Crystal	Space group	Theory	Result
CoLaN3SiZr2	C2/m, no. 12	ML-r2SCAN	plasma frequency 2.1 eV
Ag3CoO3	P63/m, no. 176	ML-r2SCAN+U	mean electron effective mass 0.7 electron masses